Estimates, from a fitted model

# ML-estimated θ_D [kelvin]; ML-estimated atomic volume Ω [Å³]; ML-estimated bulk modulus [GPa]; ML-estimated total thermal conductivity [W/(m K)]
intermetallic Ti₂Pt, 341 15.94 187 15.9
praseodymium zinc oxide Pr₂Zn₂O, 281 20.2 81 11.1
intermetallic Mo₀.₅Hf₀.₅, 261 18.51 159 32.9
SrCrFeAs2, 252 19.93 60 2.75
lanthanum nitride LaN₂, 391 14.38 123 10.1
titanium indium zirconium nitride Ti₂InZr₀.₀₉N₀.₉₁, 460 14.60 162 16.6
lutetium scandium manganese silicide Lu₀.₅₄Sc₀.₄₆MnSi, 382 16.87 111 3.82
intermetallic BaSr₃Sn₂, 184 39.2 26.8 0.78
intermetallic InBi₂, 108 30.4 40.2 8.3
GaSb₀.₉As₀.₁, 276 27.9 58 12.1
CoRuSbSi, 356 14.65 164 4.68
Ba₀.₉₂Ni₄Sb₅.₉Sn₆.₁, 267 23.2 85 17.1
Ru4Sb12Sc [Im-3], 276 22.8 102 2.16
Ca0.05Pd1.986Au1.26Sn0.704, 212 16.35 151 36.5
Sb₆Ir₃Cu₃Pd, 226 19.08 125 8.5
erbium cobalt ruthenium arsenide Er₂Co₁₁.₉₂Ru₀.₀₈As₇, 360 13.49 150 2.04
intermetallic ZrRu₂Eu, 242 19.07 116 16.7
niobium vanadium boride Nb₀.₃₆V₀.₆₄B₂, 975 8.26 263 71
ZrFe2In, 349 16.05 128 10.9
Ag₃Sn₂Bi₃Se₉S, 170 25.8 43.3 0.328
Rb₈Ti₄CdIn₂O₁₆, 290 17.50 58 1.06
PrFe₄Si₇RuW₆, 414 14.25 218 3.74
Lu₂Ge₅Ru₃, 301 16.75 149 3.84
titanium cesium sulfide TiCsS₂, 219 26.9 34.1 1.24